Estimated by a model fitted to DFT

When P-3m1 Ta2C(0001) on Pm-3m ZrRu(100) is calculated with surrogate r2SCAN+rVV10, the work of separation per unit area is 5.5 J/m^2. When Fm-3m TmN(100) on I-42d AgInSe2(110) is calculated with surrogate r2SCAN+rVV10, the work of separation per unit area is 0.6 J/m^2. We ran surrogate r2SCAN+rVV10 on Pnma LaRhO₃ (001) on Fm-3m K₂Te (110) and found that its work of separation per unit area is 0.9 J/m^2. When B-ended MgB₂ (0001) (aluminium diboride structure) with a V (110) overlayer is calculated with surrogate r2SCAN+rVV10 (remark: this method has passed no lab check, and failed one on pairs that react), the interface separation energy is 7 J/m^2. We ran surrogate r2SCAN+rVV10 on ZrN (001) (rock salt structure) with a V (110) overlayer (remark: this method has passed no lab check, and failed one on pairs that react) and found that its interface separation energy is 3.3 J/m^2. When R-3m Pt₂Te₃ (0001) on Cmcm BaCu₄S₃ (010) is calculated with surrogate r2SCAN+rVV10 (remark: this method failed a lab check: work of separation), the work of separation per unit area is 0.4 J/m^2. We ran surrogate r2SCAN+rVV10 on Fd-3m HfW2(111) on P63/mmc Ti2GaN(0001) and found that its work of separation per unit area is 6.1 J/m^2. When Pm-3m HfIr₃ (111) on Pm-3m SmRh (111) is calculated with surrogate r2SCAN+rVV10, the work of separation per unit area is 4 J/m^2.